Pd₂Ag₃Zn₃Al₃Ti₂₂ (P-3m1) by ML-r2SCAN → formation energy E_f calculated with spin–orbit coupling (SOC) -0.19 eV atom⁻¹
SrMgPt (Pnma) by ML-r2SCAN → imaginary part of the interband dielectric function at 1.5 eV 21.9
PdMn₂ (Pnma) by ML-r2SCAN → elastic stiffness constant C66 79.2 GPa
Ga₂Ir₃ (P4/mbm) by ML-r2SCAN → cohesive energy 5.64 eV atom⁻¹
CrGaAg₂O₄ (P-3m1) by ML-r2SCAN+U → energy offset ΔE to the next same-spin valence band 0.000 eV
Zr₃CoBa₁₂O₂₈ (P1) by ML-r2SCAN → energy gain of the FM state over the most stable alternative spin configuration 1 meV per magnetic atom
Y₃VO₈H₃ (P2₁/m) by ML-r2SCAN+U → κL,min 1.55 W/mK
CdSrS₂ (P-4m2) by ML-r2SCAN → magnitude of the hydrostatic piezoelectric coefficient dh 0.23 pC/N